Formula & Symmetry & Case & Method & Remark & Result \\
\hline
filled skutterudite EuOs$_{4}$Sb$_{12}$ & - & - & ML-r²SCAN & - & predicted VBM–CBM gap 0.00 eV \\
Rb$_{2}$Zn$_{3}$SiAs$_{4}$ & #72 & (001) facet & ML-r²SCAN & - & E$_{vac}$ − E$_{VBM}$ 1.57 eV \\
AgSbSe & #62 & Rb interstitial defect & an ML model of the study of a defect (r2SCAN+rVV10, against HSE06's band edges) & further charges may be stable & defect formation enthalpy at mid-gap E$_{F}$ under the growth conditions most favourable to the defect 2.00 eV \\
RuZrO4 & P21/c & neutral Ru vacancy, Ru-rich & ML-r²SCAN & - & ΔE$_{f}$ 3.96 eV \\
CaMg2 on GaN(0001) & - & - & ML-r2SCAN with HSE06 band edges & this method failed a lab check & Schottky barrier Φ$_{n}$ 0.74 eV \\
Zr$_{5}$Ge$_{2}$C$_{3}$ & #166 & (01-18) facet & ML-r²SCAN & - & workfunction 3.32 eV \\
Ibam Ba$_{2}$ZnSb$_{2}$(010)/P2$_{1}$/c Ca$_{3}$WO$_{6}$(001) & - & - & ML-r2SCAN+rVV10 & this method failed a lab check & ideal work of separation (W$_{sep}$) 0.95 J/m² \\
melt-quenched amorphous Ge$_{24}$Te$_{71}$S$_{5}$ & - & - & ML-r2SCAN+rVV10 & a learned potential made the glass & ΔE$_{f}$ 0.05 eV/atom \\
Ra$_{2}$CoF$_{6}$ & #139 & - & ML-r2SCAN+U & without LO-TO splitting & ω$_{max}$(Γ) 449 cm-1 \\
Ti$_{3}$Nb$_{4}$InN$_{7}$ & #63 & - & ML-GGA-PBEsol & - & predicted VBM–CBM gap 0.00 eV \\
In$_{2}$BeBr$_{4}$ & #2 & - & ML-r2SCAN+rVV10 & - & effective mass of electrons 0.63 m₀ \\
Sr$_{3}$BeSn$_{2}$N$_{14}$ & #187 & (30-31) facet & ML-r²SCAN & - & surface energy γ 0.44 J/m² \\
Ba$_{2}$AlVO$_{6}$ & #166 & - & ML-r²SCAN & without LO-TO splitting & ω$_{max}$(Γ) 807 cm-1 \\
weberite-type Ca$_{2}$Sb$_{2}$O$_{7}$ & - & C dopant on a Sb site & ML-HSE06 & further charges may be stable & (0/-) defect level above the top of the valence band 1.26 eV \\
melt-quenched amorphous Si$_{0.67}$Y$_{0.19}$Ti$_{0.14}$O$_{1.766}$N$_{0.093}$ & - & - & ML-r²SCAN & a learned potential made the glass & formation energy E$_{f}$ -3.00 eV/atom \\
Na$_{2}$YPSeS$_{3}$ & #4 & (101) facet & ML-r2SCAN+rVV10 & - & E$_{vac}$ − E$_{VBM}$ 4.82 eV \\